Estimated by a model fitted to DFT

crystal & theory & remark & work of separation W$_{sep}$ [J/m2] \\
\hline
film of YGe(010) on PdCoO$_{2}$(01-12) & ML-predicted r2SCAN+rVV10 & - & 2.61 \\
film of Ir(111) on hexagonal CdS(0001)A & ML-predicted r2SCAN+rVV10 & this method failed a lab check: work of separation & 2.01 \\